Formula; Functional; Remark; Formation energy per atom (E_form) [eV per atom]
amorphous In₂₆Te₂₁Se₂₇S₂₆ (at.%); ML-r²SCAN+rVV10; a learned potential made the glass; -0.3
amorphous Si₀.₉₅B₀.₀₅O₁.₅₃₆N₀.₂₉₃; ML-r²SCAN+rVV10; a learned potential made the glass; -2.6